Approximate values from a learned model for materials that may not exist (not calculations).

With ML-r2SCAN, we obtain for orthorhombic Pt3RhSi2 in Ibam a colour CIELAB (L*) of 75.8.